Estimates for ideal, clean interfaces

film of orthorhombic PtGe(001) on trigonal SrMg2N2(0001)
functional: ML-predicted r²SCAN+rVV10
remark: this method failed a lab check: work of separation
ideal work of separation: 1.69 J/m^2

film of hexagonal Cr2AlC(0001) on tetragonal TiAl(101)
functional: ML-predicted r²SCAN+rVV10
ideal work of separation: 5.33 J/m^2

film of monoclinic ScNbO4(010) on t-HfO2(001)
functional: ML-predicted r²SCAN+rVV10
ideal work of separation: 2.75 J/m^2

film of cubic Li2Se(110) on rhombohedral LaAlO3(11-20)
functional: ML-predicted r²SCAN+rVV10
ideal work of separation: 1.17 J/m^2

film of trigonal Ce2N2Se(01-11) on orthorhombic perovskite NaMgF3(010)
functional: ML-predicted r²SCAN+rVV10
ideal work of separation: 0.92 J/m^2

Im-3m Ra(110) on Fd-3m ZrMo2(100)
functional: ML-predicted r²SCAN+rVV10
ideal work of separation: 1.75 J/m^2

film of cubic Laves phase NdMg2(110) on rhombohedral NaInSe2(10-14)
functional: ML-predicted r²SCAN+rVV10
remark: this method failed a lab check: work of separation
ideal work of separation: 1.6 J/m^2

film of hexagonal ZrB2(10-11) on hexagonal TaSi2(10-11)
functional: ML-predicted r²SCAN+rVV10
ideal work of separation: 3.52 J/m^2